Provenance: each value below was estimated by a machine-learned model emulating the named method, and none was calculated or measured. Some random noise has been added.

The ML-estimated r2SCAN prediction for the bulk-to-interface segregation energy of Os on Si(110) with a substitutional Bi atom at the interface (remark: an idealized interface) is -0.6 eV.
Our ML-estimated r2SCAN estimate of the interfacial dopant segregation energy for Be on the Si sublattice at the boundary between Si(001) and a film of NiSb (remark: an idealized interface) is -1.65 eV.
With exchange and correlation described by ML-estimated r2SCAN, the bulk-to-interface segregation energy for Al on the Si sublattice sitting between the LaNi3 (relaxed from COD 1539220) film and the Si(111) surface (remark: an idealized interface) is about -0.9 eV.
We report the ML-estimated r2SCAN segregation energy for Se on the Si sublattice at the interface that SiGe(001) forms with In (body-centred tetragonal) (remark: an idealized interface) as -1.0 eV.
Using ML-estimated r2SCAN, we find that the energy of segregation (dopant at the optimal interface site minus dopant in the semiconductor) for Se substituting for Si at the LaCu2/Si(001) interface (remark: an idealized interface) is about -3.0 eV.
Within ML-estimated r2SCAN, the segregation energy per atom (most stable interface position minus a position inside the semiconductor) for interstitial Ag at an interface site in the HfRh3/Si(110) stack (remark: an idealized interface) comes to about -3.38 eV.
The predicted interface segregation energy (referenced to the dopant inside the semiconductor, negative if the best interface site attracts it) for an interstitial Cr atom at an interface site in the ZrGe (FeB type)/Si(111) stack (remark: an idealized interface), using ML-estimated r2SCAN, is about -2.11 eV.
